# Approximate values from a learned model for materials that may not exist (not simulated directly)

monoclinic Zr$_{2}$PtSi$_{2}$ (C2/m, monoclinic) was studied in ML-r²SCAN, where its crystallographic density D$_{x}$ equals 8.47 g/cm3.
τ-boride Ni$_{21}$Sn$_{2}$B$_{6}$ was studied in ML-r²SCAN, where its d(log moment)/d(log volume) equals 5.22.